Rough figures, taken from calculations and perturbed at random

When a vacancy of Si next to interstitial H in Si2N2O (Cmc21) is calculated with approximate HSE06 (remark: v_Si–H_i(-3) may not be converged), the (2−/3−) level relative to the valence band maximum is 3.29 eV.
When interstitial H next to interstitial H in alpha-quartz SiO2 (P3221) is calculated with approximate HSE06, the binding energy of the complex for H_i′ + H_i^• ⇌ (H_i–H_i)^× (energy released on pairing) is 3.41 eV.
When a Ti substitutional on Hf adjacent to a C substitutional on O in monoclinic HfO2 (P2_1/c, No. 14) is calculated with approximate HSE06 (remark: some electrons of C_O–Ti_Hf(-3) may be the host's own), the binding energy of the complex for Fermi energy at the conduction band edge (energy released on pairing) is -0.54 eV.
We ran approximate HSE06 on a Zr substitutional on Y adjacent to a Si substitutional on Y in C-type Y2O3 and found that its binding energy of the complex for neutral defects (energy released on pairing) is 1.49 eV.
When interstitial H adjacent to a N substitutional on O in sapphire (Al2O3) is calculated with approximate HSE06, the binding energy of the complex for N_O^× + H_i^• ⇌ (N_O–H_i)^• (energy released on pairing) is 0.53 eV.
When C on Si's site next to interstitial Cu in diamond cubic Si (Fd-3m) is calculated with approximate HSE06 (remark: the host may rearrange around C_Si–Cu_i(-1)), the (+/−) level relative to the valence band maximum is 0.88 eV.
We ran approximate HSE06 on Al on B's site next to Si on B's site in h-BN (P63/mmc) and found that its binding energy of the complex for Al_B^× + Si_B^× ⇌ (Al_B–Si_B)^× (energy released on pairing) is 0.65 eV.
We ran approximate HSE06 on Cu migration by the interstitial mechanism in Ga2O3 (C2/m) (β-phase, charge +1) and found that its ΔE_m ([0 1 0] direction) is 0.48 eV.